ML-r2SCAN+D3 gives non-crystalline Ge₁₃Si₂₈Sb₃₄S₂₅ (at.%) (remark: a learned potential made the glass) a formation energy E_f of -0.1 eV atom⁻¹.